Learned estimates of DFT results for materials that may not exist (not first-principles results):

Calculations on an Al-on-Zn substitution (AlZn) in rubidium tetrachlorozincate (Pnma, no. 62) with ML-DD-RSH-CAM (remark: further charges may be stable) yield an ε(0/+) − Ev of 6.68 eV.
Calculations on a Se antisite on the Hg site (SeHg) in Mg2HgSe3 (Cc, no. 9) with ML-HSE06 hybrid DFT (remark: further charges may be stable) yield an ε(0/+) − Ev of 0.69 eV.
Calculations on a missing S atom (VS) in RbLaYCu3S5 (Cmcm, no. 63) with ML-DD-RSH-CAM (remark: further charges may be stable) yield an ε(0/+) − Ev of 1.62 eV.
With ML-HSE06 hybrid DFT, we obtain for a missing Sb atom (VSb) in CdGaSbS (R3m, no. 160) (remark: further charges may be stable) an ε(0/+) − Ev of 0.30 eV.
With ML-HSE06 hybrid DFT, we obtain for a F-on-Ag substitution (FAg) in AgCuZnGeTe4 (I-4, no. 82) (remark: further charges may be stable) an ε(0/+) − Ev of 0.13 eV.
With ML-HSE06 hybrid DFT, we obtain for a native Ba interstitial (Ba_i) in BaZn3O4 (Cm, no. 8) (remark: further charges may be stable) an ε(0/+) − Ev of 2.86 eV.
Calculations on a missing O atom (VO) in Gd3Y22Bi3O42 (Imm2, no. 44) with ML-r²SCAN with HSE06 band edges (remark: further charges may be stable) yield an ε(0/+) − Ev of 2.63 eV.
With ML-HSE06 hybrid DFT, we obtain for La on Hf's site in MgHfN2 (I41/amd) (remark: further charges may be stable) an ε(0/+) − Ev of 0.01 eV.
Calculations on a missing S atom (VS) in SrPdS2 (Cmcm, no. 63) with ML-DD-RSH-CAM (remark: further charges may be stable) yield an ε(0/+) − Ev of 0.96 eV.
Calculations on a Ru-on-As substitution (RuAs) in AuAsO4 (C2/c, no. 15) with ML-r²SCAN with HSE06 band edges (remark: further charges may be stable) yield an ε(0/+) − Ev of 1.60 eV.
Calculations on a Dy-on-Sr substitution (DySr) in SrBeS2 (Pnma, no. 62) with ML-HSE06 hybrid DFT (remark: further charges may be stable; 4f levels left out) yield an ε(0/+) − Ev of 3.30 eV.
With ML-r²SCAN+rVV10 with HSE06 band edges, we obtain for an Er-on-Cd substitution (ErCd) in CdSnAsP (I2_12_12_1, no. 24) (remark: further charges may be stable; 4f levels left out) an ε(0/+) − Ev of 0.72 eV.